# Neural-network predictions for possibly hypothetical materials

Crystal & Method & Remark & Predicted band gap E$_{g}$ including band-tail states [eV] \\
\hline
melt-quenched amorphous 39.7MgO-32.1SiO$_{2}$-16Al$_{2}$O$_{3}$-12.2Sc$_{2}$O$_{3}$ (mol%) & ML-r2SCAN & a learned potential made the glass & 4.2 \\